hexagonal In4Al2Sr3O12 (P63/m) / ML-r2SCAN+SOC / energy separation of the spin-split conduction bands 0 meV
orthorhombic ScSF (Pnma) / ML-r2SCAN+SOC / energy separation of the spin-split conduction bands 0 meV